crystal & method & remark & work of separation W_sep without relaxation [J/m^2] \\
\hline
BaZr electrode on HfO₂ & ML-DFT (r2SCAN) & a learned potential made the glass & 2.48 \\
Hf₃Re electrode on SiO₂ & ML-DFT (r2SCAN) & a learned potential made the glass & 3.01 \\
crystalline Ni₃Pt electrode on HfSiO₄, interfacial oxygen 4.5 nm⁻² & ML-DFT (r2SCAN) & a learned potential made the glass & 1.20 \\
crystalline TaZrN₂ electrode on Al₂O₃ & ML-DFT (r2SCAN) & a learned potential made the glass & 1.06 \\